Estimated by a model fitted to DFT

We ran estimated HSE06 on a complex of a N atom occupying an O site and a N_i interstitial in monoclinic HfO2 (P21/c) and found that its complex binding energy, N_O(+2) + N_i(+2) → N_O–N_i(+4) is 0.96 eV. We ran estimated r2SCAN on the +2 state of Mn_Si + V_Si complex in 3C-SiC and found that its activation energy for migration is 5.55 eV.